Properties predicted by machine learning for possibly hypothetical materials (not calculations)

Task: estimate the ML-r2SCAN result for Hf2Ta2Ti3Tc2Os6 in Amm2.
Answer: lowest bulk plasmon energy 15.4 eV

Q: What does ML-r2SCAN+rVV10 give for a film of BeTe(111)B on orthorhombic CsPbBr3(010)?
A: The minimum distance across the interface d_min is 2.09 Å.

Q: What does ML-HSE06+SOC give for Si0.5Ge0.5/Si0.96875Sn0.03125 on Si0.9375Ge0.0625(001)?
A: The predicted band gap of the first layer is 0.81 eV.

Q: What does ML-r2SCAN give for AuSiSe in P21/c?
A: The largest phonon frequency in the Brillouin zone is 455 1/cm.